Surrogate-model predictions for materials that may not exist (not calculations)

monoclinic NbSe₄Ti [P2₁/c, no. 14] was studied in ML-r2SCAN+U, where its vibrational energy at 0 K equals 30.2 meV/atom. orthorhombic F₅SbSr [Pbcm, no. 57] was studied in ML-DFT (r2SCAN), where its vibrational energy at 0 K equals 42.1 meV/atom.